Predictions of a model fitted to DFT for real and hypothetical materials (not simulated directly)

| Compound | Symmetry | Functional | Result |
|---|---|---|---|
| Rh4GeP3 | Pm | ML-r2SCAN | predicted E_gap 0.00 eV |
| SnGe2Pt3O12 | I4/mmm, #139 | ML-r2SCAN | bulk modulus 242 GPa |